At the ML-HSE06 level, La2BGaS6 (P2_1/c, monoclinic) shows an electronic permittivity of 6.47.

At the ML-HSEsol level, Ba5Nb4O15 (P-3m1, trigonal) shows an electronic permittivity of 4.41.

According to ML-r2SCAN, CuB2O4 (R-3, rhombohedral) has an electronic permittivity by r2SCAN of 3.75.

According to ML-r²SCAN+U and HSE06, MnPdTeO6 (P-31c, trigonal) has an electronic permittivity of 5.41.

At the ML-HSE06 level, Sc3Al2F15 (P1) shows an electronic permittivity of 2.02.

According to ML-HSE06, K3AsO3 (P213) has an electronic permittivity of 2.56.

At the ML-r²SCAN+U+rVV10 and HSE06 level, K2Li2ScNiF8 (P21) shows an electronic permittivity of 2.14.

According to ML-r2SCAN, Pb2NbO2(SeO3)2Br (P21) has an electronic permittivity of 4.49.

At the ML-r2SCAN level, Rb24La8YSb15O48 (P3m1) shows an electronic permittivity by r2SCAN of 3.38.

At the ML-r2SCAN level, Be2Sn2NP3 (P2_1, monoclinic) shows an electronic permittivity of 9.6.

According to ML-HSE06, MgSc2O4 (I4/mmm, tetragonal) has an electronic permittivity of 3.82.

According to ML-r²SCAN and r²SCAN+rVV10, Cs7K3MgI12 (P2_1/m, monoclinic) has an electronic permittivity of 2.81.

At the ML-HSE06 level, ZnPbIn4S8 (Cm, monoclinic) shows an electronic permittivity of 6.64.

According to ML-HSE06, on the structure from r²SCAN+U, orthorhombic LaMnO3 has an electronic permittivity of 5.40.

According to ML-r²SCAN+U and HSE06, AcFePtO6 (P312, trigonal) has an electronic permittivity of 7.77.

According to ML-r²SCAN and r²SCAN+rVV10, Ti2O3(SO4) (Pmn2_1, orthorhombic) has an electronic permittivity of 4.28.